Estimates only: a machine-learned model predicted what each named method would give, and no value below is a calculation or measurement. Some random noise has been added.

Property: neutral-state binding energy; system: a complex of As occupying one Ti site and Na at a site normally held by Sr at nearest-neighbour separation in tetragonal SrTiO3; estimated HSE06 value: 2.9 eV.
For reference, the estimated r2SCAN+rVV10 relaxed work of separation for the Pt(111)/rhombohedral trifluoride-type AlF3(01-12) junction incorporating 2.1 atoms of P per square nanometre (remark: this method failed a lab check: a work of adhesion's change between two substrates) is 0.3 J/m².
Estimated HSE06 puts the neutral binding energy (referenced to the two isolated neutral defects, positive if pairing is favoured) for C occupying one O site and an interstitial Mo atom in adjacent positions in the monoclinic HfO2 lattice at 5.69 eV.
With the estimated HSE06 functional, the binding energy (cost of moving the two defects far apart, all species neutral) for one As atom in place of a host Ca atom paired with Al occupying one Ca site at nearest-neighbour distance in CaF2 (Fm-3m) works out to 1.1 eV.
The predicted complex binding energy (sum of the two neutral formation energies minus that of the neutral pair) for a defect pair in wurtzite AlN with a single B interstitial next to one O atom in place of a host N atom, using estimated HSE06, is 1.04 eV.
Estimated HSE06 | one F atom in place of a host Se atom in the first coordination shell of a single Ni atom replacing W in WSe2 (P63/mmc) | neutral-pair binding energy | 2.23 eV
The estimated r2SCAN+rVV10 result for the relaxed separation work (lower of the values for leaving the impurity on the film or on the substrate) of Ru(0001)/SrF2(110) (fluorite structure) with 1.3e15 atoms/cm² of C between film and substrate (remark: this method failed a lab check: a work of adhesion's change between two substrates) is 0.33 J/m2.
For a single Pd interstitial paired with a single Ta interstitial at nearest-neighbour distance in α-Al2O3, the neutral binding energy (referenced to the two isolated neutral defects, positive if pairing is favoured) expected from estimated HSE06 is about 2.4 eV.
The entry for a substitutional Ag atom and interstitial Cl side by side in Si (Fd-3m) (remark: all defects neutral) records the estimated HSE06 pair binding energy as about 1.5 eV.
Note on Sb occupying one Si site at the plane of contact between amorphous TaYO4 and Si(001) (remark: an idealized interface; a learned potential made the glass): segregation energy (negative when the best interface site is more stable than a site inside the semiconductor) with estimated r2SCAN is -0.6 eV.
[estimated HSE06] The pair binding strength (energy by which the neutral pair lies below its separate neutral constituents) for the Ru_i defect and a single Y atom replacing Ge in adjacent positions in the Ge lattice is about 2.4 eV.
Q: What is the estimated HSE06 binding energy for the Se_Si substitutional defect paired with Br at a site normally held by Si at nearest-neighbour distance in Si (Fd-3m) (remark: all defects neutral)? A: about 2.5 eV.
Estimated HSE06 predicts the pair binding energy (neutral charge states, negative if unbound) for the N interstitial immediately neighbouring As occupying one O site in Ga2O3 to be 1.4 eV.
For reference, the estimated r2SCAN dopant segregation energy (best interface site relative to the semiconductor interior, negative if the interface is preferred) for Zn at a site normally held by Si at the interface of Si(110) with an overlayer of Re (remark: an idealized interface) is about -2.60 eV.
The value we adopt for the estimated HSE06 pairwise binding energy of a single S atom replacing F with one Cr atom in place of a host Ca atom as its nearest neighbour in CaF2 (Fm-3m) (remark: all defects neutral) is about 6.67 eV.
Within estimated r2SCAN+rVV10, the relaxed film-substrate work of separation for Au(001) in contact with CaWO4(001) (scheelite structure) across an interface containing 7.3 atoms/nm² of C (remark: this method failed a lab check: a work of adhesion's change between two substrates) comes to 0.3 J/m².
